Estimates from a network trained on simulations for possibly hypothetical materials.

β-Al1.25Ga0.75O3/β-Al0.75Ga1.25O3 on β-Al0.75In0.25GaO3(010) / an ML model of a dielectric-dependent hybrid with spin–orbit coupling (remark: this method failed a lab check) / hole barrier from the first layer into the second: -0.10 eV
NaNbO$_{3}$/KTaO$_{3}$ heterojunction, coherently strained to (001)-oriented SrSnO$_{3}$ / an ML model of a dielectric-dependent hybrid with spin–orbit coupling (remark: this method failed a lab check) / hole barrier from the first layer into the second: 0.21 eV
KNbO3/SrHfO3 on SrTiO3(001) / an ML model of a dielectric-dependent hybrid with spin–orbit coupling (remark: this method failed a lab check) / hole barrier from the first layer into the second: 0.28 eV
Pb$_{0.5}$Sr$_{0.5}$SnO$_{3}$/CaHfO$_{3}$ heterojunction, coherently strained to (001)-oriented NaTa$_{0.5}$Sb$_{0.5}$O$_{3}$ / an ML model of a dielectric-dependent hybrid with spin–orbit coupling (remark: this method failed a lab check) / hole barrier from the first layer into the second: 0.92 eV
Pb$_{0.5}$Sr$_{0.5}$ZrO$_{3}$/Sr$_{0.5}$Ba$_{0.5}$HfO$_{3}$ heterojunction, coherently strained to (001)-oriented Ca$_{0.5}$Pb$_{0.5}$HfO$_{3}$ / an ML model of a dielectric-dependent hybrid with spin–orbit coupling (remark: this method failed a lab check) / hole barrier from the first layer into the second: 1.37 eV
β-Ga$_{0.5}$Al$_{1.5}$O$_{3}$/β-Ga$_{1.25}$Al$_{0.75}$O$_{3}$ heterojunction, coherently strained to (001)-oriented β-Ga$_{2}$O$_{3}$ / an ML model of a dielectric-dependent hybrid with spin–orbit coupling (remark: this method failed a lab check) / hole barrier from the first layer into the second: -0.22 eV
β-In$_{0.25}$Al$_{0.75}$GaO$_{3}$/β-Al$_{1.25}$In$_{0.25}$Ga$_{0.5}$O$_{3}$ heterojunction, coherently strained to (010)-oriented β-Al$_{2}$O$_{3}$ / an ML model of a dielectric-dependent hybrid with spin–orbit coupling (remark: this method failed a lab check) / hole barrier from the first layer into the second: 0.21 eV
β-Ga$_{2}$O$_{3}$/β-Ga$_{0.75}$Al$_{1.25}$O$_{3}$ heterojunction, coherently strained to ($\bar{2}$01)-oriented β-Ga$_{2}$O$_{3}$ / an ML model of a dielectric-dependent hybrid with spin–orbit coupling (remark: this method failed a lab check) / hole barrier from the first layer into the second: 0.27 eV
PbTiO$_{3}$/LaSc$_{0.5}$Al$_{0.5}$O$_{3}$ heterojunction, coherently strained to (001)-oriented K$_{0.5}$Ag$_{0.5}$NbO$_{3}$ / an ML model of a dielectric-dependent hybrid with spin–orbit coupling (remark: this method failed a lab check) / hole barrier from the first layer into the second: 1.14 eV
β-AlGaO$_{3}$/β-Al$_{0.25}$In$_{0.25}$Ga$_{1.5}$O$_{3}$ heterojunction, coherently strained to (001)-oriented β-Al$_{0.5}$Ga$_{1.5}$O$_{3}$ / an ML model of a dielectric-dependent hybrid with spin–orbit coupling (remark: this method failed a lab check) / hole barrier from the first layer into the second: -0.16 eV
Ca0.5Pb0.5SnO3/SrSnO3 on PbSnO3(001) / an ML model of a dielectric-dependent hybrid with spin–orbit coupling (remark: this method failed a lab check) / hole barrier from the first layer into the second: 1.31 eV
Pb$_{0.5}$Ca$_{0.5}$TiO$_{3}$/AgTaO$_{3}$ heterojunction, coherently strained to (001)-oriented SrTiO$_{3}$ / an ML model of a dielectric-dependent hybrid with spin–orbit coupling (remark: this method failed a lab check) / hole barrier from the first layer into the second: 0.78 eV
PbHfO$_{3}$/SrZrO$_{3}$ heterojunction, coherently strained to (001)-oriented PbHf$_{0.25}$Sn$_{0.75}$O$_{3}$ / an ML model of a dielectric-dependent hybrid with spin–orbit coupling (remark: this method failed a lab check) / hole barrier from the first layer into the second: 1.24 eV
β-Ga$_{1.25}$Al$_{0.75}$O$_{3}$/β-Al$_{1.25}$In$_{0.5}$Ga$_{0.25}$O$_{3}$ heterojunction, coherently strained to ($\bar{2}$01)-oriented β-Ga$_{2}$O$_{3}$ / an ML model of a dielectric-dependent hybrid with spin–orbit coupling (remark: this method failed a lab check) / hole barrier from the first layer into the second: -0.22 eV
LaInO3/AgTaO3 on KSbO3(001) / an ML model of a dielectric-dependent hybrid with spin–orbit coupling (remark: this method failed a lab check) / hole barrier from the first layer into the second: -0.37 eV
AgTaO$_{3}$/BaHf$_{0.25}$Zr$_{0.75}$O$_{3}$ heterojunction, coherently strained to (001)-oriented CaZr$_{0.75}$Ti$_{0.25}$O$_{3}$ / an ML model of a dielectric-dependent hybrid with spin–orbit coupling (remark: this method failed a lab check) / hole barrier from the first layer into the second: 0.93 eV
SrGe$_{0.25}$Sn$_{0.75}$O$_{3}$/LaLu$_{0.5}$Al$_{0.5}$O$_{3}$ heterojunction, coherently strained to (001)-oriented K$_{0.5}$Ag$_{0.5}$Ta$_{0.75}$Sb$_{0.25}$O$_{3}$ / an ML model of a dielectric-dependent hybrid with spin–orbit coupling (remark: this method failed a lab check) / hole barrier from the first layer into the second: -0.81 eV
β-Ga$_{1.75}$Al$_{0.25}$O$_{3}$/β-Ga$_{2}$O$_{3}$ heterojunction, coherently strained to (001)-oriented β-Al$_{0.75}$Ga$_{1.25}$O$_{3}$ / an ML model of a dielectric-dependent hybrid with spin–orbit coupling (remark: this method failed a lab check) / hole barrier from the first layer into the second: -0.01 eV
La$_{0.5}$Bi$_{0.5}$Al$_{0.5}$Sc$_{0.5}$O$_{3}$/SrSnO$_{3}$ heterojunction, coherently strained to (001)-oriented PbTiO$_{3}$ / an ML model of a dielectric-dependent hybrid with spin–orbit coupling (remark: this method failed a lab check) / hole barrier from the first layer into the second: 1.41 eV
β-Ga$_{0.5}$Al$_{1.5}$O$_{3}$/β-Ga$_{1.25}$Al$_{0.75}$O$_{3}$ heterojunction, coherently strained to (001)-oriented β-Al$_{0.75}$In$_{0.25}$GaO$_{3}$ / an ML model of a dielectric-dependent hybrid with spin–orbit coupling (remark: this method failed a lab check) / hole barrier from the first layer into the second: -0.22 eV
K$_{0.5}$Na$_{0.5}$Ta$_{0.75}$Nb$_{0.25}$O$_{3}$/PbTi$_{0.75}$Zr$_{0.25}$O$_{3}$ heterojunction, coherently strained to (001)-oriented Ba$_{0.5}$Sr$_{0.5}$Sn$_{0.25}$Ti$_{0.75}$O$_{3}$ / an ML model of a dielectric-dependent hybrid with spin–orbit coupling (remark: this method failed a lab check) / hole barrier from the first layer into the second: -1.08 eV
β-Ga2O3/β-AlIn0.25Ga0.75O3 on β-Al0.5Ga1.5O3(001) / an ML model of a dielectric-dependent hybrid with spin–orbit coupling (remark: this method failed a lab check) / hole barrier from the first layer into the second: 0.11 eV
Sr$_{0.5}$Pb$_{0.5}$Sn$_{0.5}$Ti$_{0.5}$O$_{3}$/La$_{0.5}$Y$_{0.5}$Al$_{0.5}$Lu$_{0.5}$O$_{3}$ heterojunction, coherently strained to (001)-oriented Ba$_{0.5}$Pb$_{0.5}$TiO$_{3}$ / an ML model of a dielectric-dependent hybrid with spin–orbit coupling (remark: this method failed a lab check) / hole barrier from the first layer into the second: 0.48 eV
BiGaO$_{3}$/PbSn$_{0.5}$Zr$_{0.5}$O$_{3}$ heterojunction, coherently strained to (001)-oriented Ba$_{0.5}$Ca$_{0.5}$GeO$_{3}$ / an ML model of a dielectric-dependent hybrid with spin–orbit coupling (remark: this method failed a lab check) / hole barrier from the first layer into the second: 0.25 eV
LaIn$_{0.25}$Al$_{0.75}$O$_{3}$/SrZrO$_{3}$ heterojunction, coherently strained to (001)-oriented LaAl$_{0.25}$Sc$_{0.75}$O$_{3}$ / an ML model of a dielectric-dependent hybrid with spin–orbit coupling (remark: this method failed a lab check) / hole barrier from the first layer into the second: 0.49 eV
β-Ga$_{1.5}$Al$_{0.5}$O$_{3}$/β-Ga$_{0.75}$Al$_{1.25}$O$_{3}$ heterojunction, coherently strained to (001)-oriented β-Al$_{0.75}$In$_{0.25}$GaO$_{3}$ / an ML model of a dielectric-dependent hybrid with spin–orbit coupling (remark: this method failed a lab check) / hole barrier from the first layer into the second: 0.21 eV
PbHfO3/BaSnO3 on SrSnO3(001) / an ML model of a dielectric-dependent hybrid with spin–orbit coupling (remark: this method failed a lab check) / hole barrier from the first layer into the second: 1.40 eV
SrSnO$_{3}$/KTaO$_{3}$ heterojunction, coherently strained to (001)-oriented KNb$_{0.75}$Sb$_{0.25}$O$_{3}$ / an ML model of a dielectric-dependent hybrid with spin–orbit coupling (remark: this method failed a lab check) / hole barrier from the first layer into the second: -0.46 eV
CaHfO$_{3}$/Ba$_{0.5}$Pb$_{0.5}$Sn$_{0.25}$Ti$_{0.75}$O$_{3}$ heterojunction, coherently strained to (001)-oriented LSAT / an ML model of a dielectric-dependent hybrid with spin–orbit coupling (remark: this method failed a lab check) / hole barrier from the first layer into the second: -1.19 eV
Ag$_{0.5}$K$_{0.5}$NbO$_{3}$/Ba$_{0.5}$Ca$_{0.5}$Zr$_{0.25}$Hf$_{0.75}$O$_{3}$ heterojunction, coherently strained to (001)-oriented SrTiO$_{3}$ / an ML model of a dielectric-dependent hybrid with spin–orbit coupling (remark: this method failed a lab check) / hole barrier from the first layer into the second: 0.79 eV
LaSc$_{0.75}$Ga$_{0.25}$O$_{3}$/BaSn$_{0.5}$Hf$_{0.5}$O$_{3}$ heterojunction, coherently strained to (001)-oriented Ba$_{0.5}$Sr$_{0.5}$Zr$_{0.75}$Sn$_{0.25}$O$_{3}$ / an ML model of a dielectric-dependent hybrid with spin–orbit coupling (remark: this method failed a lab check) / hole barrier from the first layer into the second: 0.53 eV
Ag$_{0.5}$K$_{0.5}$NbO$_{3}$/BiYO$_{3}$ heterojunction, coherently strained to (001)-oriented SrHf$_{0.5}$Ge$_{0.5}$O$_{3}$ / an ML model of a dielectric-dependent hybrid with spin–orbit coupling (remark: this method failed a lab check) / hole barrier from the first layer into the second: -0.75 eV